Crystal; Symmetry; System; Method; Work function [eV]
Hf12C13; R-3, #148; (0001) surface plane; ML-DFT (PBEsol); 4.97
Y2Ga6B; Fm-3m, #225; (211) surface plane; ML-DFT (r2SCAN); 4.02